Crystal; Symmetry; Functional; Shear modulus [GPa]
tetragonal Co5ScTi4; P4/mmm; ML-DFT-r2SCAN; 86
rhombohedral AlCo5O8; R-3m; ML-r2SCAN+U; 96
monoclinic Cs10Ni2O33P6U3; P21/c; ML-DFT-r2SCAN; 17.2
La4Ir2Sn; Cmcm; ML-DFT-r2SCAN; 19.0
tetragonal AuBaGa3; I4mm; ML-DFT-r2SCAN; 31.0
KRbTiSeS2; P-1; ML-r2SCAN+rVV10; 8.6
monoclinic Mg5N14Ta7Zr2; C2/m; ML-DFT-r2SCAN; 181
orthorhombic Ga4Mg2PtRh; Amm2; ML-DFT-r2SCAN; 38.9
tetragonal B2In3Ir12Nb; P4/nmm; ML-DFT-r2SCAN; 134
orthorhombic Bi2Ga2IrO9Rb2; Pba2; ML-DFT-r2SCAN; 25.7
La2CuCoO6; P21/c; ML-DFT-r2SCAN; 75
trigonal Sc5Zr; P-3m1; ML-DFT-r2SCAN; 34.7
orthorhombic HInS; Pnnm; ML-r2SCAN+rVV10; 12.6
BaIn2P2; P21/m; ML-r2SCAN+rVV10; 29.6
In2Ta4N3; P-6m2; ML-DFT-r2SCAN; 105
rhombohedral B6CP6Si; R3m; ML-r2SCAN+rVV10; 180
LiSr4CeCd4P7; R3m; ML-DFT-r2SCAN; 36.6
tetragonal FeGaN2; I-42d; ML-DFT-r2SCAN; 82
CaAl2Se4; Cccm; ML-r2SCAN+rVV10; 23.2
Sr3Au5Zn6; Immm; ML-DFT-r2SCAN; 18.8
hexagonal CoCuSi; P63/mmc; ML-DFT-r2SCAN; 74
tetragonal Mg7Pd40Sn8Ta; I4/mmm; ML-DFT-PBEsol; 57
tetragonal P2SiSr; P41212; ML-r2SCAN+D4; 31.9
rhombohedral Al15Hf5N16Sc4; R3m; ML-DFT-r2SCAN; 133